{"formula": "Pt5Rh7", "sg": "C2/m", "xc": "ML-r2SCAN meta-GGA", "direction-averaged coefficient of linear thermal expansion (CLTE) at 300 K [ppm/°C]": 8.8}
{"formula": "Os4Ag2Sc3", "sg": "I4_1/amd", "xc": "ML-r²SCAN, quasi-harmonic to first order", "r²SCAN orientation-averaged coefficient of linear thermal expansion at 300 K [ppm/°C]": 8.5}